Properties predicted by machine learning (not first-principles results).

With ML-r²SCAN, we obtain for La6PtIr2Au [R3, no. 146] a formation energy of -0.80 eV per atom.
Calculations on a missing Cu atom in Cu2MgSiSe3S [Cm, no. 8] with ML-r2SCAN with HSE06 band edges (remark: further charges may be stable) yield an ε(0/−) − Ev of 0.11 eV.
Calculations on tetragonal zirconia (101) covered by tetragonal barium hydride iodide (001) with ML-r2SCAN+rVV10 with HSE06 band edges yield a valence band offset of the film with respect to the substrate of 2.11 eV.
With ML-HSE06+D3, we obtain for Hg5GeO6 [P-3m1] a formation energy of -0.58 eV per atom.
Calculations on the ZnSrF4 (101) surface [P4/mmm, no. 123] with ML-r²SCAN yield a valence band maximum below the vacuum level of 7.87 eV.
Calculations on a single Pb ↔ Ni site swap in Pb2NiTi3O9 [Cmmm, no. 65] (charge: 0) with ML-r2SCAN+U yield a swap energy ΔE_swap for two nearby atoms of 2.38 eV.
Calculations on the Sm11Bi9Si4 (010) surface [Cmmm, no. 65] with ML-r²SCAN yield an oxygen adsorption energy calculated with the r²SCAN functional of -1.55 eV.
Calculations on CdZn3S4 [P-43m] with ML-r2SCAN+rVV10 yield an estimated E_gap of 2.28 eV.
With ML-r²SCAN, we obtain for the YAs (110) surface [Fm-3m, no. 225] an electron work function of 3.89 eV.
Calculations on Cs2Mn3SnBr10 [Fm-3m] with ML-r2SCAN+U yield a formation energy of -1.38 eV per atom.
With ML-HSE06+SOC, we obtain for the InSb0.125As0.875–Al0.625Ga0.375As0.25Sb0.75 heterointerface, strained to AlAs0.25Sb0.75 (001) (remark: this method failed a lab check) a conduction band offset of the second layer with respect to the first layer of 1.29 eV.
Calculations on the CsBH4 (001) surface [P4_2/nmc, no. 137] (from the bulk band edges) with ML-r²SCAN yield a valence band maximum below the vacuum level of 6.51 eV.
Calculations on the (011) surface of TaMnSi2 [Pnma] with ML-r²SCAN yield a surface energy γ of 2.03 J m⁻².
With ML-r2SCAN+rVV10, we obtain for BiCrBPSc6 [I-4m2, no. 119] a formation energy of -0.64 eV per atom.
With ML-r2SCAN+rVV10, we obtain for monolayer PdS2 on IrTe2 a work per unit area to rigidly separate the interface of 0.31 J m⁻².
With ML-HSE06+SOC, we obtain for the aluminum nitride–Ga0.875In0.125N heterointerface, strained to ZnO (0001) (remark: this method failed a lab check) a valence band offset of the first layer with respect to the second layer of -0.53 eV.
Calculations on Ba2ZnSn [Fm-3m, no. 225] with ML-r²SCAN yield an estimated E_gap of 0.05 eV.
Calculations on the (110) surface of Nb2CrRe [Fm-3m] with ML-r²SCAN yield an electron work function of 4.52 eV.
Calculations on K3La5PaGeTe4S8 [C222_1, no. 20] with ML-r²SCAN yield a high-frequency dielectric constant of 6.14.
Calculations on the germanium–ZnTe0.3125S0.6875 heterointerface, strained to Si0.25Ge0.75 (001) with ML-HSE06+SOC (remark: this method failed a lab check) yield a valence band offset of the first layer with respect to the second layer of 1.15 eV.
Calculations on Si0.65Zr0.35O1.634N0.244 glass with ML-r2SCAN with HSE06's shift (remark: a learned potential made the glass; this method failed a lab check) yield an estimated Tauc gap energy ET of 4.65 eV.
With ML-r²SCAN, we obtain for the SrSn(BO3)2 (0001) surface [R-3, no. 148] (from the bulk band edges) a valence band maximum below the vacuum level of 4.53 eV.
With ML-r2SCAN+rVV10 with HSE06 band edges, we obtain for tetragonal magnesium fluoride (110) covered by hexagonal cadmium selenide (10-10), lattice match 2 a valence band offset of the film with respect to the substrate of 5.11 eV.
Calculations on a neutral missing Ni atom in NiGa2 [Pmm2, no. 25] (Ni-rich growth conditions) with ML-r²SCAN yield an E_form of 1.09 eV.
Calculations on FeRh4Ir [Pmmm] with ML-r²SCAN yield an unscreened plasma frequency of 4.63 eV.
With ML-r2SCAN+rVV10 with HSE06 band edges, we obtain for a hexagonal zirconium diboride (11-20) contact to cubic cuprous oxide (110) (remark: this method failed a lab check) an electron Schottky barrier of 0.85 eV.
With ML-r2SCAN+rVV10, we obtain for the CuCdPTe3 (010) surface [Cm, no. 8] a valence band maximum below the vacuum level of 5.04 eV.
With ML-r2SCAN+rVV10 with HSE06 band edges, we obtain for monolayer palladium disulfide/silver (111) (remark: this method failed a lab check) an electron Schottky barrier of 0.44 eV.
Calculations on monolayer molybdenum disulfide/zirconium silicon telluride with ML-r2SCAN+rVV10 with HSE06 band edges (remark: this method failed a lab check) yield an electron Schottky barrier of 0.81 eV.
Calculations on amorphous Se54Al25Co21 oxide with ML-r2SCAN+rVV10 (remark: a learned potential made the glass) yield a ΔEf of -1.69 eV per atom.
With ML-r2SCAN+rVV10, we obtain for Li3LuBr6 [C2, no. 5] a G of 12.1 GPa.
Calculations on the Si2ZnSn3 (11-22) surface [P6_3/mmc, no. 194] with ML-r²SCAN yield a surface energy γ of 0.68 J m⁻².